Rough figures, taken from calculations and perturbed at random.

For reference, the approximate HSE06+SOC ΔEc (Cd0.6875Mg0.3125S relative to Zn0.75Mg0.25S) for the ZnMgS (Zn content 75%)–CdMgS (Cd content 68.75%) heterointerface, pseudomorphic on ZnSe(001) is about -0.68 eV.
In this work, the φBn for monolayer BiOCl on TaSe2 (remark: this method failed a lab check: a barrier's change between two contacts, against spectra) at the approximate r2SCAN+rVV10 with HSE06 band edges level is about 0.98 eV.
Q: What is the approximate r2SCAN ΔE_seg per defect for the Ru (10-14) GB with C_i (site 1) + C_i (site 2) + S_Ru (tight site)? A: about -1.68 eV.
We consider a defect pair of interstitial O and Ta incorporated on the Hf sublattice in monoclinic HfZrO4 (#7, atomically ordered alloy) (remark: the host may rearrange around Ta_Hf–O_i(-3)), for which the approximate PBE0 association energy for (Ta_Hf–O_i)³⁻ formed from Ta_Hf⁻ + O_i²⁻ (positive = bound) is about 0.45 eV.
With exchange and correlation described by approximate r2SCAN, the Qd for vanadium migration by the vacancy mechanism in Nb (Im-3m, bcc, on Nb's site, paired with a vacancy of Nb) is 3.06 eV.
With exchange and correlation described by approximate r2SCAN, the [0 0 1] migration barrier for Cl_i migration in α-quartz GeO2 (#152, charge state -1) is about 0.72 eV.
With approximate r2SCAN, the energy at the top of the highest solute-atom jump for migration of the P_Si–V_Si pair in fluorite-type CoSi2 (#225) is 2.2 eV.
Note on a defect pair of the O vacancy and Ga incorporated on the Al sublattice in sapphire (Al2O3): metastable trap depth Ec − Et (+/0) with approximate HSE06 is 4.79 eV.
Estimated trap depth Ec − Et (3+/2+) for Sn on Hf's site next to interstitial N in monoclinic HfO2 (P21/c) (approximate HSE06): 5.03 eV.
In approximate r2SCAN+rVV10, the energy per unit area to separate the interface into unrelaxed slabs associated with monolayer TiS3 on Fe(110) (remark: the sheet didn't stay whole) is 2.82 J/m2.
Approximate r2SCAN (VASP, relaxed) | Se_Si in the film at the a-Ti0.50Si0.50/Si interface (wide sample 8, site 3, coordination: 6 Ti, 1 Si) | electron Schottky barrier shift ΔφBn | about 0.01 eV
For migration of the Ga_Sn–V_Sn pair in rutile SnO2 (#136, charge state -5) (remark: r2SCAN's barrier changed by -0.32 eV from the smaller supercell to the larger, so it may not be converged in the cell's size; The guest and the vacancy have formal charges of one sign, so they may repel, and be kept together only by the definition), the energy at the top of the highest solute-atom jump at the approximate r2SCAN level of theory is about 1.8 eV.
For a system consisting of a defect pair of Si incorporated on the Sc sublattice and N incorporated on the O sublattice in cubic Sc2O3 (#206), the approximate HSE06 association energy for neutral defects (positive = bound) is about 3.62 eV.
With exchange and correlation described by approximate r2SCAN, the Gibbs free energy of grain boundary segregation for the Ni(P) alloy at 450 K is about -1.4 eV.
Using approximate r2SCAN, we find that the association energy for (C_O–Sr_Hf)²⁻ formed from C_O⁰ + Sr_Hf²⁻ (positive = bound) for a defect pair of Sr incorporated on the Hf sublattice and C incorporated on the O sublattice in m-HfO2 is -0.01 eV.
Within the approximate HSE06+SOC approximation, the ΔEc (MgTe relative to Hg0.625Mg0.375Te) for the HgMgTe (Hg content 62.5%)–MgTe heterointerface, pseudomorphic on CdTe(110) takes the value about 1.64 eV.
